BaCu(SeO3)2 in C2/c, monoclinic, at 300 kelvin by ML-r2SCAN -> median free path (heat carriers) 9.0 nm
Li2IrO4 in C2/m, monoclinic, at 300 kelvin by ML-r2SCAN -> median free path (heat carriers) 24.7 nm
Li2BaSnS4 in I-42m, at 300 K by ML-r2SCAN -> median free path (heat carriers) 23.9 nm
Sr2MoO4(SO3) in P21, monoclinic, at 300 kelvin by ML-r2SCAN -> median free path (heat carriers) 9.3 nm
BaYCrO4 in I4mm, tetragonal, at 300 kelvin by ML-r2SCAN+U -> median free path (heat carriers) 20.4 nm
Ni2In2O7 in Fd-3m, cubic, at 300 kelvin by ML-r2SCAN+U -> median free path (heat carriers) 87 nm
Ni2Fe2O5 in Ima2, at 300 K by ML-r2SCAN+U -> median free path (heat carriers) 75 nm
BiAsO3 in Cc, monoclinic, at 300 kelvin by ML-r2SCAN -> median free path (heat carriers) 17.2 nm
Tb3MnAlSe7 in P63, hexagonal, at 300 kelvin by ML-r2SCAN+rVV10 -> median free path (heat carriers) 26.7 nm
Co2AgSiS4 in Pmn21, orthorhombic, at 300 kelvin by ML-r2SCAN -> median free path (heat carriers) 69 nm
MgPbV2O8 in P1, triclinic, at 300 kelvin by ML-r2SCAN+U -> median free path (heat carriers) 19.9 nm
LaP4Te2 in Pnma, at 300 K by ML-r2SCAN+rVV10 -> median free path (heat carriers) 19.0 nm